Within ML-r²SCAN, AgLaSb (#10) is found to have a formation enthalpy of -0.90 eV atom⁻¹.

PdO2F (#15) was studied in ML-r2SCAN+U (remark: without LO-TO splitting), where its highest-frequency Γ mode without LO–TO splitting equals 917 cm⁻¹.

WGaAcO6 (#149) was studied in ML-r²SCAN (remark: without LO-TO splitting), where its highest-frequency Γ mode without LO–TO splitting equals 785 cm⁻¹.

Within ML-r2SCAN+rVV10, melt-quenched amorphous Ga0.53Ti0.3Bi0.17O1.65 (remark: a learned potential made the glass) is found to have a formation energy per atom (E_form) of -2.33 eV atom⁻¹.

the AlP/InGaAs (37.5% In) heterojunction, coherently strained to (001)-oriented GaP was studied in ML-HSE06 + spin-orbit coupling (remark: this method failed a lab check), where its VBM of the first layer relative to the second layer equals -1.45 eV.

Within ML-r2SCAN and HSE06, MnCu3Ag2WO4F9 (P21) is found to have an optical permittivity ε_opt of 3.38.

BiNaGeS4 (#126) was studied in ML-r²SCAN, where its κL (avg., isotopically pure, 300 K, r2SCAN-BTE) equals 0.88 W/m-K.

Within ML-r2SCAN+rVV10, the (110) Cd2TeO surface (#33) is found to have an ionization energy of 5.61 eV.

Within ML-r²SCAN, Ti8GeSb2 (#12) is found to have a predicted band-gap energy of 0.00 eV.

Within ML-r²SCAN, PbPtZr (#62) is found to have a ħω_p of 1.85 eV.

Within ML-r²SCAN, ordered Na2Zr0.25Ti0.75N2 (#1) is found to have a bulk elastic modulus of 72 GPa.

Within ML-r2SCAN+rVV10 with HSE06 band edges, pyrochlore Ca2Ta2O7 (110) covered by monoclinic Ag2SiS3 (001) is found to have a VBM of the film relative to the substrate of 0.48 eV.

TiGaAsO6 (#14) was studied in ML-r2SCAN+rVV10, where its formation enthalpy equals -2.25 eV atom⁻¹.

C21H16NOP (P1) (temperature: 300) was studied in ML-r²SCAN, where its κL (avg., isotopically pure, 300 K, r2SCAN-BTE) equals 1.34 W/m-K.

Within ML-r²SCAN, a-Ca71Cu6Zr23 (remark: a learned potential made the glass; the modulus is about 15% above a fully relaxed glass's) is found to have a Young modulus of 21.2 GPa.

Fe2Pt3Si (Cmmm) was studied in ML-r²SCAN, where its formation enthalpy equals -0.42 eV atom⁻¹.